Properties predicted by machine learning (not simulated directly).

ML-r2SCAN+D3 run on non-crystalline Te-As-Si (27 at.% As and 13 at.% Si, balance Te) (remark: a learned potential made the glass) finished: predicted Eg (without band tails) = 1.11 eV
ML-HSE06 run on non-crystalline Si-Sc-O (cation ratio Si:Sc = 83:17) (remark: a learned potential made the glass) finished: predicted gap with tail states = 5.84 eV